Rough figures, taken from calculations and perturbed at random

[approximate DFT-HSE06] corundum (aluminium oxide), complex of magnesium at the aluminum position and chlorine at the oxygen position: binding energy E_b (positive means attraction) for (Cl_O–Mg_Al) (q = +2) from Cl_O (q = +1) + Mg_Al (q = +1) = 1.13 eV
[approximate DFT-HSE06] 4H-carborundum, complex of a fluorine interstitial defect and phosphorus at the silicon position: binding energy E_b (positive means attraction) for (P_Si–F_i) (q = 0) from P_Si (q = +1) + F_i (q = -1) = 0.09 eV
[approximate DFT-r2SCAN] strontium titanium oxide (SrTiO3) (I4/mcm, no. 140), In_i migration, tetragonal, q = +3: migration barrier for 3D diffusion = 0.98 eV
[approximate DFT-HSE06] elemental silicon (Si), complex of a cobalt interstitial defect and indium at a substitutional site (remark: at or just beyond a band edge in HSE06): donor level (+/0) above E_v = 0.44 eV
[approximate DFT-HSE06] HfZrO4 (Pc), Ga on Hf's site next to W on Hf's site, an ordered alloy (remark: a level of Ga_Hf–W_Hf may be missing): binding energy E_b (positive means attraction) for (Ga_Hf–W_Hf) (q = 0) from Ga_Hf (q = -1) + W_Hf (q = +1) = 0.1 eV
[approximate DFT-HSE06] h-boron nitride, complex of a nitrogen-on-boron antisite and aluminum at the boron position (remark: N_B(+2) may not be converged): binding energy E_b (positive means attraction) for (Al_B–N_B) (q = +2) from Al_B (q = 0) + N_B (q = +2) = 1.16 eV
[approximate DFT-HSE06] monoclinic hafnium dioxide, complex of a copper interstitial defect and indium at the hafnium position (remark: the host may rearrange around In_Hf–Cu_i(-2); the host may rearrange around In_Hf–Cu_i(-3); some electrons of In_Hf–Cu_i(-3) may be the host's own; a lower state of In_Hf–Cu_i(-3) may be missing): triple acceptor level (2-/3-) above E_v = 5.74 eV
[approximate DFT-HSE06] argutite (germanium oxide), complex of a hydrogen interstitial defect and a vacant oxygen site (remark: the atom fills the vacancy): binding energy E_b (positive means attraction) for neutral defects = 1.47 eV
[approximate DFT-HSE06] beta-gallia (C2/m, no. 12), complex of sulfur at the oxygen position and lithium at the gallium position (remark: Li_Ga–S_O(+6) may not be converged; Li_Ga–S_O(+4) has rearranged away from the named sites): transition level (6+/4+) above E_v = 0.24 eV
[approximate DFT-HSE06] 2H-MoS2 (P63/mmc), O on S's site next to O on S's site: binding energy E_b (positive means attraction) for E_F = E_v + E_g/2 = 0.33 eV
[approximate DFT-HSE06] gallium(III) arsenide (GaAs), complex of a vacant arsenic site and carbon at the arsenic position: transition level (0/2-) below E_c = 0.18 eV
[approximate DFT-HSE06] gallium(III) nitride (GaN), complex of manganese at the gallium position and boron at the gallium position: binding energy E_b (positive means attraction) for (B_Ga–Mn_Ga) (q = 0) from B_Ga (q = 0) + Mn_Ga (q = 0) = -0.12 eV
[approximate DFT-HSE06] magnesia (MgO), complex of a vacant oxygen site and a vacant magnesium site: donor level (+/0) above E_v = 0.1 eV
[approximate DFT-HSE06] bixbyite yttrium(III) oxide, complex of germanium at the yttrium position and fluorine at the oxygen position: double acceptor level (-/2-) above E_v = 4.74 eV
[approximate DFT-HSE06] zincblende SiGe (F-43m, no. 216), complex of a hydrogen interstitial defect and phosphorus at the germanium position, ordered alloy structure: binding energy E_b (positive means attraction) for (P_Ge–H_i) (q = 0) from P_Ge (q = +1) + H_i (q = -1) = 0.86 eV
[approximate DFT-r2SCAN] tantalum monocarbide (TaC) (Fm-3m, no. 225), diffusion of tantalum-site ruthenium via tantalum vacancies, rock-salt (remark: The lowest form has the vacancy as far from the guest as the definition allows, so they may repel, and be kept together only by the definition): migration barrier for 3D diffusion = 5.35 eV
[approximate DFT-r2SCAN] indium(III) phosphide (InP), B_i migration, q = +3 (remark: The lowest form's or the saddle's largest moves, in the smaller cell and then in HSE06, add up to over 0.8 Å, so HSE06's value is less sure): migration barrier for 3D diffusion = 1.42 eV
[approximate DFT-HSE06] monoclinic zirconium oxide (P2_1/c, no. 14), complex of yttrium at the zirconium position and hafnium at the zirconium position: binding energy E_b (positive means attraction) for (Hf_Zr–Y_Zr) (q = -1) from Hf_Zr (q = 0) + Y_Zr (q = -1) = -0.09 eV
[approximate DFT-HSE06] bixbyite indium sesquioxide, complex of a fluorine interstitial defect and carbon at the oxygen position (remark: C_O–F_i(+2) can rearrange into a lower defect; the host may rearrange around C_O(+4); F_i can rearrange into a lower defect): binding energy E_b (positive means attraction) for (C_O–F_i) (q = +2) from C_O (q = +4) + F_i (q = -1) + e⁻ = 1.24 eV
[approximate DFT-r2SCAN] beryllia (BeO) (P6_3mc, no. 186), diffusion of beryllium-site gallium via beryllium vacancies, wurtzite, q = -1: migration energy for two-dimensional diffusion in the (0 0 1) plane = 1.68 eV
[approximate DFT-HSE06] beta-trisilicon tetranitride (P6_3/m, no. 176), complex of a silicon-on-nitrogen antisite and phosphorus at the silicon position (remark: P_Si–Si_N(0) can rearrange into a lower defect; P_Si–Si_N(-1) can rearrange into a lower defect; P_Si–Si_N can rearrange into a lower defect): acceptor level (0/-) above E_v = 2.18 eV
[approximate DFT-r2SCAN] niobium metal (Nb), diffusion of niobium-site tungsten via niobium vacancies: migration barrier for 3D diffusion = 1.62 eV
[approximate DFT-HSE06] titania (TiO2) (P4_2/mnm, no. 136), diffusion of titanium-site tantalum via titanium vacancies, rutile, q = -3: E_mig along [0 0 1] = 2.36 eV
[approximate DFT-HSE06] cubic scandium(III) oxide (Ia-3, no. 206), complex of zirconium at the scandium position and silicon at the scandium position: binding energy E_b (positive means attraction) for Fermi level at the host's own trapped hole's level = 0.16 eV
[approximate DFT-HSE06] HfSiO4 (I41/amd), Si vacancy (remark: v_Si(-4) may not be converged; v_Si can rearrange into a lower defect): transition level (-/4-) above E_v = 3.22 eV
[approximate DFT-HSE06] cuprite (dicopper oxide), complex of a hydrogen interstitial defect and zinc at the copper position: binding energy E_b (positive means attraction) for (Zn_Cu–H_i) (q = +1) from Zn_Cu (q = +1) + H_i (q = 0) = -0.18 eV